Machine-learning estimates for materials that may not exist (not calculations)

1. Ti2AgTe4 in C2/m, #12, neutral Ag vacancy, in the silver-rich limit: ML-r2SCAN+rVV10 defect formation enthalpy ΔHf 0.0 eV
2. silver indium telluride (110) deposited on barium metaplumbate (001), coincidence cell 3: ML-r2SCAN+rVV10 (remark: this method failed a lab check) ideal work of separation 1.3 J/m^2
3. Lu3SbO4Cl4 in I4mm, #107: ML-r²SCAN CBM effective mass 0.7 m0
4. HfSrP2(11-20) in R3m, #160: ML-r²SCAN γ_surf 0.9 J/m^2
5. magnesium chloride (0001) deposited on gadolinium oxide (110): ML-r2SCAN+rVV10 (remark: this method failed a lab check) ideal work of separation 0.3 J/m^2
6. Mg2BaP2 in P-3m1, #164, neutral P vacancy, in the phosphorus-rich limit: ML-r2SCAN+rVV10 defect formation enthalpy ΔHf 4.0 eV
7. Ni2BaO3 in Cmmm, #65: ML-PBEsol+U (remark: without LO-TO splitting) highest-frequency Γ mode without LO–TO splitting 593 1/cm
8. germanium/Si1−xGex (x = 0.5) interface on a (001) GaAs substrate: ML-HSE06+SOC (remark: this method failed a lab check) band offset VBM(first layer) − VBM(second layer) 0.4 eV
9. interface between crystalline Ir3WN4 and amorphous alumina: ML-r²SCAN (remark: a learned potential made the glass) work of separation with slabs frozen at the interface geometry 1.4 J/m^2
10. Si0.84P0.16O2.08 glass: ML-r2SCAN+rVV10 (remark: a learned potential made the glass) Young's modulus 63 GPa
11. Na5Te3 in I4/m, #87: ML-r²SCAN enthalpy of formation -1.0 eV per atom
12. LiTbSb2 in P4/nmm, #129: ML-r²SCAN shear modulus of elasticity 32 GPa
13. Rb3GePSe7 in P-1, #2, Br substitutional on Se: ML-HSE (remark: further charges may be stable) (0/+) donor level above the valence band 1.2 eV
14. Fd-3m MgAl2O4(110) on Pm-3m LuMg(110): ML-r2SCAN+rVV10 (remark: this method failed a lab check) ideal work of separation 2.3 J/m^2
15. Pt2NiSn7 in P4/mmm, #123: ML-r²SCAN bulk modulus B0 90 GPa
16. Y5Ge4Te in Immm, #71: ML-r2SCAN+rVV10 Drude plasma frequency 2.8 eV
17. Si0.61La0.3Al0.09O1.805 glass: ML-r²SCAN (remark: a learned potential made the glass) energy of formation (E_form) -3.2 eV per atom
18. C14H16Sr2O6Zn in P-1: ML-r2SCAN+rVV10 shear modulus of elasticity 11 GPa
19. LiVO(PO4) in Pnma: ML-HSE predicted energy gap 3.5 eV
20. AgCu7Ga8Na16S32 in P-3, #147: ML-r²SCAN shear modulus of elasticity 17 GPa
21. niobium(110)/single-layer bismuth selenide junction: ML-r2SCAN+rVV10 unrelaxed interfacial cleavage energy 5.3 J/m^2
22. ScSnTaO6 in P21/c: ML-r²SCAN (remark: without LO-TO splitting) highest-frequency Γ mode without LO–TO splitting 817 1/cm
23. C13H20O2 in Cc, O vacancy: ML-DD-RSH-CAM (remark: further charges may be stable) (0/+) donor level above the valence band 2.4 eV
24. Sc2LaSiC in P-3m1, #164: ML-r²SCAN Drude plasma frequency 2.8 eV
25. GaZnAgSe3 in Cm, #8, Sm substitutional on Zn: ML-r2SCAN with HSE06 band edges (remark: further charges may be stable; 4f levels left out) (0/+) donor level above the valence band 1.1 eV
26. Rb5Ga2Bi3Cl3F15 in Pbca: ML-r2SCAN+U CBM effective mass 2.3 m0
27. SnGaTe2 in R-3m, #166: ML-r²SCAN unscreened plasma frequency ωp from the r²SCAN functional 5.0 eV
28. Cu3Li2O4 in C2/m, #12: ML-r2SCAN+U (remark: without LO-TO splitting) highest-frequency Γ mode without LO–TO splitting 614 1/cm
29. BeLiI2 in Cmcm, #63: ML-r²SCAN shear modulus of elasticity 8 GPa
30. BiLaSr2O6(1 1 -1) in C2/m, #12: ML-r2SCAN+rVV10 ionization energy 4.6 eV
31. Al6Zn6Si3Mo2N16 in Cc, #9: ML-r²SCAN shear modulus of elasticity 101 GPa
32. Ba2SrPbTe4 in Pmma: ML-r2SCAN+rVV10 effective mass of holes 0.8 m0